According to ML-DFT-r2SCAN, a (101) slab of monoclinic LiY<sub>2</sub>S<sub>3</sub> (space group C2/m) has a WF of 2.54 eV.